Fm$\bar{3}$m Cu(100) on a P$\bar{3}$m1 MgBr$_2$(0001) substrate; ML-r²SCAN+rVV10 with HSE06 band edges (remark: this method failed a lab check); Φ$_{Bn}$ 1.31 eV
C2/m CuAl(11$\bar{2}$) on an I4mm BaSrTi$_2$O$_6$(110) [perovskite (100)] substrate; ML-r²SCAN+rVV10 with HSE06 band edges (remark: this method failed a lab check); Φ$_{Bn}$ 0.14 eV
Fm$\bar{3}$m Al(100) on an I$\bar{4}$ GaPO$_4$(100) substrate; ML-r²SCAN+rVV10 with HSE06 band edges (remark: this method failed a lab check); Φ$_{Bn}$ 1.56 eV
P$\bar{6}$m2 WN(10$\bar{1}$2) on a F$\bar{4}$3m CdSe(100) substrate; ML-r²SCAN+rVV10 with HSE06 band edges (remark: this method failed a lab check); Φ$_{Bn}$ 0.17 eV
P6$_3$/mmc Hf$_3$Al$_3$C$_5$(0001) on an I$\bar{4}$2d ZnSnAs$_2$(100) substrate; ML-r²SCAN+rVV10 with HSE06 band edges (remark: this method failed a lab check); Φ$_{Bn}$ 0.29 eV
C2/m TaTe$_2$(20$\bar{1}$) on a Fm$\bar{3}$m PbF$_2$(110) substrate; ML-r²SCAN+rVV10 with HSE06 band edges (remark: this method failed a lab check); Φ$_{Bn}$ 3.20 eV
Pbcn Mo2C(101) on C2/c LuNbO4(010); ML-r²SCAN+rVV10 with HSE06 band edges (remark: this method failed a lab check); Φ$_{Bn}$ 0.74 eV
P6$_3$/mmc NiAs(10$\bar{1}$0) on a P2/c InTaO$_4$(010) substrate; ML-r²SCAN+rVV10 with HSE06 band edges (remark: this method failed a lab check); Φ$_{Bn}$ 2.15 eV
Pm$\bar{3}$m HoRh(110) on a R$\bar{3}$m YOF(0001) substrate; ML-r²SCAN+rVV10 with HSE06 band edges (remark: this method failed a lab check; 4f levels left out); Φ$_{Bn}$ 1.85 eV
Pm-3m TmIn3(111) on Fd-3m Si(111); ML-r²SCAN+rVV10 with HSE06 band edges (remark: this method failed a lab check; 4f levels left out); Φ$_{Bn}$ 0.53 eV
Fd$\bar{3}$m SrPd$_2$(110) on a Cmcm Ta$_3$N$_5$(110) substrate; ML-r²SCAN+rVV10 with HSE06 band edges (remark: this method failed a lab check); Φ$_{Bn}$ 0.29 eV
Fm$\bar{3}$m CoSi$_2$(110) on a Fm$\bar{3}$m RbI(100) substrate, lattice match 3; ML-r²SCAN+rVV10 with HSE06 band edges (remark: this method failed a lab check); Φ$_{Bn}$ 2.76 eV
Pm$\bar{3}$m ZrIr$_3$(110) on a Fd$\bar{3}$m C(110) substrate, lattice match 4; ML-r²SCAN+rVV10 with HSE06 band edges (remark: this method failed a lab check); Φ$_{Bn}$ 4.26 eV
I4/mcm V$_5$Si$_3$(110) on a Fmmm Rb$_2$P$_3$(111) substrate; ML-r²SCAN+rVV10 with HSE06 band edges (remark: this method failed a lab check); Φ$_{Bn}$ 0.55 eV
Imm2 Cu$_2$SnTe$_3$(010) on a R$\bar{3}$m Bi$_2$Se$_3$(0001) substrate; ML-r²SCAN+rVV10 with HSE06 band edges (remark: this method failed a lab check); Φ$_{Bn}$ -0.76 eV
Fddd TiSi$_2$(111) on a P4/nmm LaCuOSe(102) substrate; ML-r²SCAN+rVV10 with HSE06 band edges (remark: this method failed a lab check); Φ$_{Bn}$ 1.71 eV